Output of a DFT surrogate for known or invented materials:

ML-r²SCAN gives an Ir3Lu gate electrode on ZrO2 (remark: a learned potential made the glass; this method failed a lab check) an effective metal work function of 4.14 eV.

ML-r²SCAN gives a Pt3Os gate electrode on Al2O3, with 7 O/nm² at the interface (remark: a learned potential made the glass; this method failed a lab check) an effective metal work function of 6.46 eV.

ML-r²SCAN gives a largely disordered Pb gate electrode on HfSiO4, with 2 O/nm² at the interface (remark: a learned potential made the glass; this method failed a lab check) an effective metal work function of 4.74 eV.

ML-r²SCAN gives an IrTc gate electrode on HfO2, with 7 O/nm² at the interface (remark: a learned potential made the glass; this method failed a lab check) an effective metal work function of 5.43 eV.

ML-r²SCAN predicts that a FeSb gate electrode on HfSiO4, with 7 O/nm² at the interface (remark: a learned potential made the glass; this method failed a lab check) has an effective metal work function of 5.25 eV.

ML-r²SCAN predicts that a TcSi3 gate electrode on ZrO2, with 4.5 O/nm² at the interface (remark: a learned potential made the glass; this method failed a lab check) has an effective metal work function of 3.96 eV.

ML-r²SCAN predicts that an Ir3Cd gate electrode on ZrO2 (remark: a learned potential made the glass; this method failed a lab check) has an effective metal work function of 4.29 eV.

ML-r²SCAN gives a Ti3Pt gate electrode on Al2O3 (remark: a learned potential made the glass; this method failed a lab check) an effective metal work function of 3.81 eV.

ML-r²SCAN gives WBe on amorphous Al2O3 (remark: a learned potential made the glass; this method failed a lab check) an effective metal work function of 3.98 eV.

ML-r²SCAN gives a crystalline HfAlN2 gate electrode on Al2O3 (remark: a learned potential made the glass; this method failed a lab check) an effective metal work function of 3.44 eV.

ML-r²SCAN predicts that a Ba3Ag gate electrode on Al2O3 (remark: a learned potential made the glass; this method failed a lab check) has an effective metal work function of 3.26 eV.

ML-r²SCAN predicts that a Mo3V gate electrode on Al2O3, with 2 O/nm² at the interface (remark: a learned potential made the glass; this method failed a lab check) has an effective metal work function of 4.12 eV.

ML-r²SCAN gives a crystalline AgPt gate electrode on Al2O3 (remark: a learned potential made the glass; this method failed a lab check) an effective metal work function of 5.00 eV.

ML-r²SCAN gives Mo3Sr on amorphous ZrO2 (remark: a learned potential made the glass; this method failed a lab check) an effective metal work function of 3.54 eV.

ML-r²SCAN predicts that Os3Pt on amorphous HfSiO4 (remark: a learned potential made the glass; this method failed a lab check) has an effective metal work function of 4.96 eV.

ML-r²SCAN gives SnTa on amorphous HfO2 (remark: a learned potential made the glass; this method failed a lab check) an effective metal work function of 4.37 eV.

ML-r²SCAN gives an IrLu gate electrode on Al2O3 (remark: a learned potential made the glass; this method failed a lab check) an effective metal work function of 3.62 eV.

ML-r²SCAN predicts that a crystalline NbTc gate electrode on ZrO2 (remark: a learned potential made the glass; this method failed a lab check) has an effective metal work function of 3.89 eV.

ML-r²SCAN gives a Rh3Sn gate electrode on HfO2 (remark: a learned potential made the glass; this method failed a lab check) an effective metal work function of 4.52 eV.

ML-r²SCAN gives Tc3Ta on amorphous HfO2 (remark: a learned potential made the glass; this method failed a lab check) an effective metal work function of 3.98 eV.

ML-r²SCAN predicts that Mg3Pt on amorphous HfO2 with 2 O/nm² between them (remark: a learned potential made the glass; this method failed a lab check) has an effective metal work function of 3.52 eV.

ML-r²SCAN predicts that a WSi3 gate electrode on Al2O3 (remark: a learned potential made the glass; this method failed a lab check) has an effective metal work function of 4.19 eV.

ML-r²SCAN gives an Os3Y gate electrode on Al2O3, with 7 O/nm² at the interface (remark: a learned potential made the glass; this method failed a lab check) an effective metal work function of 4.03 eV.

ML-r²SCAN gives largely disordered Pb3Al on amorphous ZrO2 (remark: a learned potential made the glass; this method failed a lab check) an effective metal work function of 3.84 eV.